Sn2BaSrAs2 [P4mm]; ML-r2SCAN+rVV10; bare plasma frequency ω_pl 3.73 eV
ZrSiSe2O2 [P213]; ML-r²SCAN; average lattice thermal conductivity κ_L at 300 K without isotope scattering (Boltzmann transport equation, r2SCAN) 3.16 W m-1 K-1
LaGaO3/PbTiO3 interface (substrate: KTaO3(001)); an ML model of a dielectric-dependent hybrid + spin-orbit coupling (remark: this method failed a lab check); CBO (PbTiO3 relative to LaGaO3) -2.00 eV
MgAlRhGa [F-43m]; ML-r²SCAN; heat of formation -0.47 eV per atom